Rough figures, taken from calculations and perturbed at random.

With the approximate HSE06 functional, the migration barrier for 3D percolation for Fe migration by the interstitial mechanism in SiGe (F-43m, ordered zinc-blende, charge +1, unpaired electrons: 3) (remark: The search reached its limit of time before it had tried every likely hop, so a lower path is likelier than usual) works out to about 0.7 eV.
The valence band step from In0.875Al0.125As0.25P0.75 to InP that approximate HSE06 + SOC assigns to InP/In0.875Al0.125As0.25P0.75 on InP(001) is -0.01 eV.
The short answer is that the approximate r²SCAN solute–vacancy binding energy E_b (E_b > 0 for attraction) for W-vacancy-assisted migration of W-site Sn in bcc W is about 0.90 eV.
For reference, the approximate HSE06 E_bind (neutral pair from neutral constituents, > 0 is attractive) for a Be–Be defect pair (Be(Ga)–Be(Ga)) in beta-Ga2O3 (C2/m) is about -0.29 eV.
Q: What is the approximate r²SCAN segregation energy from bulk In0.25Ga0.75As for a substitutional Cd impurity (Ga or In site) at the In0.25Ga0.75As/GaAs(001) interface (areal density 1.56 × 10¹⁴ cm⁻²)? A: about 0.04 eV.
Approximate r2SCAN+rVV10 with HSE06 band edges puts the valence band step from Mo0.25W0.75Te2 to PtS2 for MoxW1−xTe2 (x = 0.25)/PtS2 bilayer (remark: this method failed a lab check: barrier for holes) at about -2.09 eV.
The approximate r2SCAN (VASP, relaxed) functional places the change in electron Schottky barrier height for wide sample 1 of the contact of amorphous Ti0.50Si0.50 on silicon with Si replaced by As at plane 4, site 1 (4 Si neighbours) at -0.14 eV.
Result for an O–vacancy defect pair (O(F)–V(Ca)) in cubic CaF2 (remark: O_F–v_Ca(-3) may not be converged; O_F–v_Ca can rearrange into a lower defect), approximate r²SCAN level, minimum computed energy of the pair at 4.51 Å relative to the pair at its shortest separation (total charge -3): -0.8 eV.
For reference, the approximate HSE06 maximum saddle-point energy of jumps in which the solute moves for Zn-vacancy-assisted migration of Zn-site Ca in zinc-blende ZnSe (-2 charge state) (remark: The r2SCAN search in 128 sites also met a path whose top is at only about 1.3 eV) is 0.3 eV.
Evaluating the segregation energy from bulk GaAs for a substitutional Zn impurity (Al or Ga site) at the AlAs/GaAs(001) interface (areal density 1.56 × 10¹⁴ cm⁻²) with approximate r²SCAN gives about 0.1 eV.
Modelling an interstitial hydrogen atom at the interface of In0.25Ga0.75As grown on (001)-oriented GaAs (areal density 1.56 × 10¹⁴ cm⁻²) with approximate HSE06, one finds that the segregation energy from bulk In0.25Ga0.75As is 0.0 eV.
